Estimated by a model fitted to DFT

At the surrogate r2SCAN+rVV10 level, hexagonal LiPd(10-10) on a fcc copper(111) substrate shows a work of separation of 3.14 J m-2.
At the surrogate r2SCAN+rVV10 level, rhombohedral Bi3Se4(0001) on a hexagonal titanium(0001) substrate shows a work of separation of 3.24 J m-2.
At the surrogate r2SCAN+rVV10 level, cubic FeCo(110) on a tetragonal copper(I) sulfide (101) substrate (remark: this method failed a lab check: work of separation) shows a work of separation of 2.45 J m-2.
According to surrogate r2SCAN+rVV10, rhombohedral HgIn(10-14) on a tetragonal trinickel phosphide (100) substrate has a work of separation of 2.21 J m-2.